# Estimates from a network trained on simulations for known or invented materials

According to ML-r2SCAN, hexagonal RaCoSbH2 (P63/mmc) has a mass per unit volume of 7.47 g/cm^3.
At the ML-r2SCAN+rVV10 level, the Cmcm CaAg(001)/I4/mmm Pt2Si(101) interface shows a work function of CaAg minus that of Pt2Si of -1.91 eV.